Task: estimate the ML-r2SCAN meta-GGA result for In3Zn3ScCa2O15 [No. 2].
Answer: hole mass 4.4 m_e

Task: estimate the ML-r2SCAN+rVV10 result for UPbCs2S4 [No. 10].
Answer: hole mass 2.41 m_e

Q: What does ML-r2SCAN+rVV10 give for GaRbBr3 [No. 14]?
A: The hole mass is 5.0 m_e.

Task: estimate the ML-r2SCAN meta-GGA result for AlSmCaO4 [No. 107].
Answer: hole mass 1.48 m_e

Q: What does ML-r2SCAN meta-GGA give for Ba4ZrTe3S3 [C2/m]?
A: The hole mass is 0.64 m_e.

Task: estimate the ML-r2SCAN+rVV10 result for GaScO3 [No. 62].
Answer: hole mass 2.19 m_e

Q: What does ML-r2SCAN meta-GGA give for Ba3P3O10Br [No. 1]?
A: The hole mass is 8.2 m_e.

Task: estimate the ML-r2SCAN+rVV10 result for C21H15BiO6 [No. 146].
Answer: hole mass 7.3 m_e

Q: What does ML-r2SCAN+rVV10 give for LiRb2PBr6 [No. 225]?
A: The hole mass is 1.28 m_e.

Q: What does ML-r2SCAN meta-GGA give for Ac5Yb3O12 [No. 53]?
A: The hole mass is 8.0 m_e.

Task: estimate the ML-r2SCAN meta-GGA result for MgAlSrO6 [P312].
Answer: hole mass 5.8 m_e

Q: What does ML-HSE06 with spin-orbit coupling where it matters, averaged at 300 K, over all directions give for Zn4CaS5 [No. 164]?
A: The mean hole mass in HSE06 is 0.98 mₑ.

Q: What does ML-r2SCAN+rVV10 give for C13H18N4O3Cr [No. 2]?
A: The hole mass is 18.4 m_e.

Task: estimate the ML-r2SCAN meta-GGA result for ZnCd2CaBa2O6 [No. 123].
Answer: hole mass 0.74 m_e

Q: What does ML-r2SCAN meta-GGA give for ZnTiInF6 [P312]?
A: The hole mass is 12.2 m_e.

Q: What does ML-r2SCAN+rVV10 give for pentasulfur hexanitride [No. 15]?
A: The hole mass is 4.5 m_e.

Q: What does ML-r2SCAN meta-GGA give for Li7P3Se11 [No. 2]?
A: The hole mass is 1.91 m_e.

Task: estimate the ML-r2SCAN+rVV10 result for Au2SrGeO2S2 [No. 5].
Answer: hole mass 0.61 m_e

Task: estimate the ML-r2SCAN meta-GGA result for Ti7Tb7GeH7O30 [No. 2].
Answer: hole mass 7.1 m_e

Task: estimate the ML-r2SCAN+rVV10 result for Cs2Au2ZrTe4 [C222].
Answer: hole mass 0.66 m_e

Q: What does ML-r2SCAN meta-GGA give for AlY4AsO9 [No. 41]?
A: The hole mass is 5.3 m_e.

Task: estimate the ML-r2SCAN+U result for MnCu23O24 [No. 2].
Answer: hole mass 4.7 m_e

Task: estimate the ML-r2SCAN+rVV10 result for CePdCl6 [No. 12].
Answer: hole mass 3.5 m_e

Q: What does ML-r2SCAN meta-GGA give for Bi2KO3 [No. 166]?
A: The hole mass is 1.24 m_e.

Task: estimate the ML-r2SCAN meta-GGA result for Zn2Rb5FrO5 [No. 8].
Answer: hole mass 14.2 m_e

Q: What does ML-r2SCAN meta-GGA give for MoScS4Cl [No. 12]?
A: The hole mass is 1.78 m_e.

Q: What does ML-r2SCAN+U give for RuMn3B4O12 [No. 5]?
A: The hole mass is 3.5 m_e.

Q: What does ML-r2SCAN meta-GGA give for In3LaO6 [No. 19]?
A: The hole mass is 7.4 m_e.

Task: estimate the ML-r2SCAN+rVV10 result for Rb2CsSb2Br9 [No. 164].
Answer: hole mass 0.75 m_e

Task: estimate the ML-r2SCAN meta-GGA result for Sr3H5F [No. 63].
Answer: hole mass 0.82 m_e

Task: estimate the ML-r2SCAN meta-GGA result for Pr2Nd3Ho3Se12 [P42/m].
Answer: hole mass 0.69 m_e

Q: What does ML-r2SCAN+rVV10 give for RbNaMg2As2 [P4mm]?
A: The hole mass is 0.74 m_e.